# Neural-network predictions for known or invented materials (not calculations)

Calculations on SrZnTe2 (I-42d) with ML-HSE06+D3 yield a predicted band gap of 2.14 eV.
Calculations on In0.3125Ga0.6875As0.1875Sb0.8125/Al0.625Ga0.375Sb on GaSb(001) with ML-HSE06 + SOC (remark: this method failed a lab check) yield an electron barrier from the first layer into the second of 0.76 eV.
Calculations on Pr3Si6N11 (P4bm) with ML-DFT (r2SCAN) yield a static permittivity of 12.9.
Calculations on LaTi4Se8 (C2/m) with ML-DFT (r2SCAN) yield a mean linear thermal expansion at 300 K of 12.4 ppm/K.